Approximate values from a learned model.

formula & space group & functional & isotropic surface stress f (tensile positive) [N/m] \\
\hline
MoDy2 (001) surface & Immm & ML-DFT (r2SCAN) & 1.08 \\